Estimates from a network trained on simulations for possibly hypothetical materials (not calculations):

V2C in contact with AlAs (001)
functional: ML-r2SCAN meta-GGA
specific interface energy γ_i: 1.74 J/m²

VSb2 in contact with ZnS (001)
functional: ML-r2SCAN meta-GGA
specific interface energy γ_i: 0.87 J/m²